Machine-learning estimates, not calculations

estimated DFT-HSE06 predicts that a fluorine-on-tellurium substitution paired with nickel at an interstitial site in zinc-blende cadmium(II) telluride (remark: shallow levels aren't counted) has a transition level above valence band (+1/-1) of 1.39 eV. ML-DFT-HSE06 predicts that a cadmium-on-gallium substitution paired with a selenium-on-phosphorus substitution in 3C-gallium(III) phosphide has a binding energy (positive if they attract) (Cd_Ga(-1) + Se_P(+1) → Cd_Ga–Se_P(0)) of 0.58 eV. estimated DFT-r2SCAN gives B migration by the interstitial mechanism in ZrO2 (P21/c) (monoclinic, charge -1) a migration barrier of 1.67 eV. ML-estimated DFT-HSE06 gives a scandium-on-gallium substitution paired with sodium at an interstitial site in hexagonal gallium(III) nitride a binding energy (positive if they attract) (between neutral defects) of 0.11 eV.